Surrogate-model predictions

We ran surrogate r²SCAN+rVV10 on hexagonal VB₂ (10-11) grown on cubic Ir (100) and found that its work of separation per unit area is 5.07 J m⁻². When cubic Mo₃Ga (110) grown on cubic TaIr₃ (100) is calculated with surrogate r²SCAN+rVV10, the work of separation per unit area is 5.59 J m⁻². When tetragonal SrGa₄ (112) grown on cubic CdSe (100) is calculated with surrogate r²SCAN+rVV10 (remark: this method failed a lab check: work of separation), the work of separation per unit area is 1.02 J m⁻². When Ir (001) on a CrB-type NbB (111) substrate is calculated with surrogate r²SCAN+rVV10 (remark: this method has passed no lab check, and failed one on pairs that react), the interface separation energy is 6.12 J m⁻².